Estimated by a model fitted to DFT

Compound	Method	Remark	Interfacial work of separation [J/m^2]
lutetium pyrosilicate (110) on tetragonal barium titanate (100)	ML-predicted r2SCAN+rVV10	-	1.55
P-6m2 TaN(10-10) on F-43m InSb(100)	ML-predicted r2SCAN+rVV10	this method failed a lab check: work of separation	0.64
lanthanum monoselenide (100) on CuBSe$_{2}$(101)	ML-predicted r2SCAN+rVV10	this method failed a lab check: work of separation	1.13
P63/mmc AuSn(10-11) on P-3m1 Ni2In3(01-11)	ML-predicted r2SCAN+rVV10	-	2.25
LaPt$_{2}$(110) on lithium peroxide (10-12)	ML-predicted r2SCAN+rVV10	this method failed a lab check: work of separation	3.58
arsenic(0001) on strontium orthovanadate (0001)	ML-predicted r2SCAN+rVV10	this method failed a lab check: work of separation	0.34
cadmium telluride (110) on tin monoxide (001)	ML-predicted r2SCAN+rVV10	-	0.21
Pt$_{2}$Te$_{3}$(0001) on HfW$_{2}$(111)	ML-predicted r2SCAN+rVV10	-	2.5
iron(110)/molybdenum monoboride (110) interface	ML-predicted r2SCAN+rVV10	this method has passed no lab check, and failed one on pairs that react	4.38
R-3m Y2C(0001) on P-3m1 Ta2C(10-10)	ML-predicted r2SCAN+rVV10	-	3.99
Cs$_{2}$PtC$_{2}$(10-10) on aluminum nitride (11-20)	ML-predicted r2SCAN+rVV10	-	0.61
magnesium silicon arsenide (001) on lanthanum oxyfluoride (001)	ML-predicted r2SCAN+rVV10	-	1.37